Provenance: each value below was estimated by a machine-learned model emulating the named method, and none was calculated or measured. Some random noise has been added.

Method: surrogate r2SCAN; property: work of adhesion (energy per area to part the interface into relaxed surfaces, leaving the impurity where the energy is lower); structure: Sn(100) in contact with B-ended ScB2(11-21) across an interface containing 2.9 atoms of H per square nanometre (remark: not checked against measurements); value: 1.4 J m⁻².
For the work of adhesion (energy per area to part the interface into relaxed surfaces, leaving the impurity where the energy is lower) of the Rh(001)/bixbyite-structured In2O3(110) junction incorporating 1/2 ML of S (remark: this method failed a lab check: a work of adhesion's change between two substrates), surrogate r²SCAN+rVV10 yields about 0.6 J m⁻².
The relaxed work of adhesion that surrogate r2SCAN assigns to the Sn(100)/PtSi(111) junction incorporating N at 1/4 monolayer coverage (remark: not checked against measurements) is 1.2 J m⁻².
Within the surrogate r²SCAN+rVV10 approximation, the relaxed separation work for Al3Sc(111) bonded to B-ended HfB2(0001) with Cr at a dose of 4.5e14 cm^-2 in between (remark: this method has passed no lab check, and failed one on pairs that react) takes the value 3.60 J m⁻².
The surrogate r²SCAN+rVV10 relaxed work of separation (impurity left on the energetically preferred surface) for Cr(110) deposited over Mg at a dose of 1.0e15 cm^-2 on NbN(110) (remark: this method has passed no lab check, and failed one on pairs that react) is 2.4 J m⁻².
Surrogate r2SCAN interfacial work of separation for Cr(110) on NbB(111) with 6.5 atoms/nm² of F where the two meet (remark: not checked against measurements): 1.8 J m⁻².
When a layer of Ir(111) on a substrate of Ru-ended RuSi(111) with 4.6 O atoms per square nanometre sandwiched between them (remark: not checked against measurements) is treated with surrogate r2SCAN, the work of separation is 2.2 J m⁻².
The table lists the surrogate r²SCAN+rVV10 relaxed work of separation for Ag(111) bonded to TiN(110) with 7.3e14 atoms/cm² of H in between (remark: this method has passed no lab check, and failed one on pairs that react) as 1.2 J m⁻².
The surrogate r²SCAN+rVV10 data give the relaxed work of separation (cost per unit area of detaching the film, with the impurity on the more favourable face) for Pd(111) on Ti-ended TiB2(0001) with O at an areal density of 3.6 nm^-2 between them (remark: this method has passed no lab check, and failed one on pairs that react) as 3.80 J m⁻².
The predicted relaxed work of separation (impurity left on the energetically preferred surface) for Co(0001) on PdCoO2(01-12) with C impurities at 4.4e14 cm⁻² where the two meet (remark: this method has passed no lab check, and failed one on pairs that react), using surrogate r²SCAN+rVV10, is 2.2 J m⁻².
Question: For the CuPd(110)/La2SiO5(-101) boundary decorated with Si impurities at 1.2e15 cm⁻² (remark: not checked against measurements), what is the work of separation (relaxed, with the impurity staying on whichever surface gives the lower energy) in surrogate r2SCAN? Answer: about 0.4 J m⁻².
For TiN(001) in contact with WSi2(001) across an interface containing 0.60 ML of N (remark: this method has passed no lab check, and failed one on pairs that react), surrogate r²SCAN+rVV10 gives the work of separation (relaxed, with the impurity staying on whichever surface gives the lower energy) as about 1.36 J m⁻².
The entry for the Zn(0001)/B-ended W2B(001) interface with S impurities at 6.5e14 cm⁻² (remark: not checked against measurements) records the surrogate r2SCAN relaxed adhesion energy (work per area to split the interface, minimized over which surface keeps the impurity) as 0.30 J m⁻².
